## interface between CuGa2 and GaP(110)
ML-DFT (r2SCAN) results
γ_int: 0.86 J m-2

## amorphous La68Si20Ni12 oxide
ML-DFT (r2SCAN) results
remark: a learned potential made the glass
static dielectric constant ε0: 20.6

## K0.5Na0.5SbO3/SrHfO3 interface on KNb0.5Sb0.5O3(001)
an ML model of a dielectric-dependent hybrid with spin–orbit coupling results
remark: this method failed a lab check
conduction-band edge of the second layer above that of the first layer: 3.95 eV

## PbMg24Ni7O32 [Pm-3m], Pb on Ni's site
ML-hybrid DFT (HSE06) results
remark: further charges may be stable
(0/-) CTL above the VBM: 3.29 eV